Machine-learning estimates, not calculations

{"formula": "MoP (10-10) [P-6m2]/Ti5Se4 (110) [I4/m] junction", "xc": "estimated r2SCAN+rVV10", "work of separation W_sep [J/m²]": 1.51}